Task: estimate the ML-r²SCAN+rVV10 result for amorphous Se<sub>0.45</sub>As<sub>0.35</sub>In<sub>0.2</sub> (remark: a learned potential made the glass).
Answer: ΔE<sub>form</sub> -0.25 eV atom⁻¹

Task: estimate the ML-r²SCAN+rVV10 result for amorphous silicon magnesium oxynitride (Mg/(Si+Mg) = 0.31, N/(N+O) = 0.2) (remark: a learned potential made the glass).
Answer: ΔE<sub>form</sub> -2.56 eV atom⁻¹

Q: What does ML-r²SCAN+rVV10 give for amorphous C<sub>0.52</sub>Mg<sub>0.31</sub>H<sub>0.09</sub>N<sub>0.08</sub> (ρ = 2.221 g/cm³) (remark: a learned potential made the glass)?
A: The ΔE<sub>form</sub> is -0.03 eV atom⁻¹.

Q: What does ML-r²SCAN+rVV10 give for amorphous Zn36Se30Te34 (remark: a learned potential made the glass)?
A: The ΔE<sub>form</sub> is -0.37 eV atom⁻¹.